{"compound": "HfN/ZnS(001)", "method": "ML-DFT-r2SCAN", "specific interfacial energy [J/m2]": 0.43}
{"compound": "Au7Zn", "space_group": "I4/mmm", "method": "ML-DFT-r2SCAN", "plasma energy [eV]": 7.69}
{"compound": "crystalline Mo3TiC4 on a ZrO2 substrate, interfacial oxygen 7 nm⁻²", "method": "ML-DFT-r2SCAN", "remark": "a learned potential made the glass", "work of adhesion Wad for rigid separation [J/m2]": 3.03}
{"compound": "Li6CuZn2", "space_group": "R-3m", "system": "(01-11) surface", "method": "ML-DFT-r2SCAN", "surface energy [J/m2]": 0.67}